Estimated by a model fitted to DFT

Formula	Symmetry	Case	Theory	Remark	Result
monoclinic HfO2	P21/c	sulfur replacing an oxygen atom paired with yttrium substituting for hafnium	ML-predicted HSE06	-	association energy for S_O(+2) + Y_Hf(-1) → S_O–Y_Hf(+1) 0.74 eV
anatase TiO2	-	nearest-neighbour pair of Ge on the Ti sublattice and Ge at a site normally held by Ti	ML-estimated HSE06	-	fixed-charge binding energy for Ge_Ti(0) + Ge_Ti(0) → Ge_Ti–Ge_Ti(0) 0.07 eV
zinc-blende GaAs	F-43m	S replacing an As atom next to an extra, interstitial K atom	ML-estimated HSE06	-	binding energy (positive if they attract) (Fermi level at the conduction band's bottom) 0.06 eV
LaAlO3	-	+2 state of the Ge interstitial, rhombohedral	surrogate HSE06	-	energy barrier for diffusion (excluding formation) 1.59 eV
wurtzite AlN	-	-1 state of Ta on Al moving with a neighbouring V_Al	estimated HSE06	-	migration barrier 2.95 eV
β-Si3N4	-	nearest-neighbour configuration of a single O atom replacing N and a single Se atom replacing N	ML-estimated HSE06	-	binding energy (attraction positive) for O_N(-1) + Se_N(-1) → O_N–Se_N(-2) 1.33 eV
h-BN	P63/mmc	F substituting for N next to one Y atom in place of a host B atom	ML-estimated HSE06	shallow levels aren't counted	transition level above valence band (-1/-2) 5.03 eV
monoclinic Ga2O3	-	K interstitial next to a vacant O site	surrogate HSE06	shallow levels aren't counted	energy of the +3/+1 transition above the valence band top 2.4 eV